Approximate values from a learned model for materials that may not exist:

[ML-r2SCAN with HSE06 band edges] YNbSe4 in I41/a, No. 88, substitutional nitrogen on the selenium site (NSe), under the most favorable growth conditions for the defect (remark: further charges may be stable): E_f(q = +2, E_F = E_VBM) = 2.21 eV
[ML-r2SCAN+rVV10 with HSE06 band edges] Ag2CdSiTe3S in Cm, S vacancy, in the growth that favours it most (remark: further charges may be stable): E_f(q = +2, E_F = E_VBM) = 1.46 eV
[ML-r2SCAN+rVV10 with HSE06 band edges] SnGe4Se10O in Pm, No. 6, substitutional arsenic on the selenium site (AsSe), under the most favorable growth conditions for the defect (remark: further charges may be stable): E_f(q = +2, E_F = E_VBM) = 0.96 eV
[ML-r2SCAN with HSE06 band edges] Ca3Al2O6 in P1, No. 1, native oxygen interstitial (O_i), under the most favorable growth conditions for the defect (remark: further charges may be stable): E_f(q = +2, E_F = E_VBM) = 1.40 eV